These calculated values have been blurred a little, so none is exact

approximate HSE06 run on polar orthorhombic HfO2, Y in place of one Hf atom beside a N_O substitution finished: association energy for N_O(+3) + Y_Hf(-1) → N_O–Y_Hf(+2) = 0.66 eV
approximate HSE06 run on wurtzite AlN (P63mc), nearest-neighbor pair of Si replacing an Al atom and Ge substituting for Al finished: E_B (neutral) = 1.69 eV
approximate HSE06 run on Si2N2O (Cmc21), B at a Si site next to the N vacancy (remark: B_Si–v_N can rearrange into a lower defect) finished: transition level above valence band (0/-2) = 5.66 eV
approximate HSE06 run on monoclinic ZrO2, Nb occupying one Zr site paired with Sr at a site normally held by Zr at nearest-neighbour distance finished: binding energy of the -3 complex = -0.03 eV
approximate HSE06 run on 4H-SiC, Be_Si-H_i complex finished: binding energy (positive if they attract) (Fermi level at mid-gap) = 2.94 eV
approximate HSE06 run on silicon, Au on Si's site next to Sb on Si's site (remark: at or just beyond a band edge in HSE06) finished: thermodynamic -1/-2 level above the valence band = 1.45 eV
approximate HSE06 run on crystalline InGaZnO4, with Ga and Zn ordered in rows, Li on Zn's site next to Zn on Ga's site finished: transition level below conduction band (0/-1) = 2.72 eV
approximate HSE06 run on wurtzite ZnO (P63mc), Cu in place of one Zn atom paired with an extra, interstitial H atom finished: binding energy for Cu_Zn(0) + H_i(+1) + e⁻ → Cu_Zn–H_i(0) = 1.17 eV